None of the values below was calculated or measured; each is a machine-learned estimate of what the named method would yield. Some random noise has been added.

In the case of the (Va_O + Pd_Ti) complex in rutile TiO2 (P4_2/mnm, no. 136), the binding energy for neutral defects (isolated defects minus complex) from estimated HSE06 is 3.3 eV.
Result for Au (001)/NaCl (110) with hydrogen at a dose of 9.1e14 cm^-2 between film and substrate (remark: this method failed a lab check: a work of adhesion's change between two substrates), estimated r2SCAN+rVV10 level, relaxed work of separation (cost per unit area of detaching the film, with the impurity on the more favourable face): 0.38 J m⁻².
Turning to interstitial Hf next to interstitial Pt in zinc-blende InP (F-43m), the estimated HSE06 binding energy (positive if they attract) (between neutral defects) amounts to about 1.1 eV.
For the Ag (111)/Hf-terminated HfB2 (0001) junction incorporating carbon impurities at 6.7e14 cm⁻² (remark: not checked against measurements), we find the estimated r²SCAN work of adhesion (energy per area to part the interface into relaxed surfaces, leaving the impurity where the energy is lower) to be 2.07 J m⁻².
If estimated r²SCAN is used for Ta5Si3 (relaxed from COD 1528331) on SiGe (100) with a substitutional beryllium atom at the interface (remark: an idealized interface), the resulting dopant segregation energy (positive if the dopant prefers the semiconductor interior to every interface site) is -1.08 eV.
Question: For Na (110)/SrF2 (111) with chlorine at an areal density of 5.6 nm^-2 between film and substrate (remark: this method failed a lab check: a work of adhesion's change between two substrates), what is the interfacial work of separation (both surfaces relaxed, impurity retained by the one that binds it more strongly) in estimated r2SCAN+rVV10? Answer: 0.4 J m⁻².
System: an interstitial platinum atom at the TaRh3/Si (110) interface (remark: an idealized interface); functional: estimated r²SCAN; dopant segregation energy (best interface site relative to the semiconductor interior, negative if the interface is preferred): -1.1 eV.
Our estimated HSE06 estimate of the binding energy (positive if they attract) (between neutral defects) for a Mn_{W}-Pt_{i} pair in 2H-tungsten diselenide (P63/mmc) is about 1.43 eV.
Result for Nb (110) on tetragonal zirconia-structured HfO2 (101) with hydrogen at an areal density of 7.4 nm^-2 where the two meet (remark: this method failed a lab check: a work of adhesion's change between two substrates), estimated r2SCAN+rVV10 level, work of separation after relaxation: 1.5 J m⁻².
When an overlayer of Bi (0001) on Ta-terminated Ta2AlC (0001) with a sheet density of 4.9e14 nitrogen atoms per cm² at the buried interface (remark: this method has passed no lab check, and failed one on pairs that react) is treated with estimated r2SCAN+rVV10, the relaxed work of separation is 0.8 J m⁻².
Property: attachment energy (one extra neutral interstitial joining a neutral cluster, positive if bound); system: a vacancy with four Al on neighbouring lattice sites in α-Ge with the Pd_i defect attached; estimated HSE06 value: 2.8 eV.
In this work, the interface segregation energy for a single nitrogen atom replacing Si located at the SiGe (110)/Ru boundary (remark: an idealized interface) at the estimated r²SCAN level is about -2.1 eV.
Applied to the Bi-Be pair (Bi$_{\mathrm{As}}$–Be$_{\mathrm{B}}$) in zinc-blende boron arsenide, estimated HSE06 gives the binding energy for neutral pair from neutral constituents (positive if bound) as about 0.35 eV.
The short answer is that the estimated r²SCAN solute segregation energy (energy with the dopant at its preferred interface site less that with it in the semiconductor) for magnesium substituting for Si at the boundary between Si (100) and a film of WSi2 (MoSi2 type) (remark: an idealized interface) is -2.7 eV.
With exchange and correlation described by estimated r²SCAN, the minimum segregation energy (interface minus semiconductor interior, at the most favourable site) for AuSn on Si (100) with aluminum at an interstitial site at the interface (remark: an idealized interface) is -2.7 eV.
Next is a single manganese interstitial in the interfacial region of Co/Ge (110) (remark: an idealized interface), where estimated r²SCAN puts the segregation energy (final minus initial energy as the dopant leaves the semiconductor interior for the best interface site) at -3.1 eV.
With the estimated HSE06 functional, the binding energy (positive if they attract) (between neutral defects) for a Zr_i-Cr_i pair in Ge works out to 1.51 eV.
The table lists the estimated r²SCAN dopant segregation energy (positive if the dopant prefers the semiconductor interior to every interface site) for hydrogen at an interstitial site at the buried interface of TiSi2 (C54)-covered Ge (110) (remark: an idealized interface) as about -1.0 eV.
